Surrogate-model predictions

According to ML-predicted hybrid DFT (HSE06), a Li–vacancy defect pair (LiCe–VCe) in ceria (CeO2) (remark: shallow levels aren't counted) has a (4-/5-) defect level above the top of the valence band of 1.93 eV.
At the surrogate hybrid DFT (HSE06) level, a N–Re defect pair (NO–ReHf) in ordered Hf0.5Zr0.5O2 [Pc] (alloy in an ordered configuration) (remark: shallow levels aren't counted) shows a (1+/0) defect level above the top of the valence band of 3.24 eV.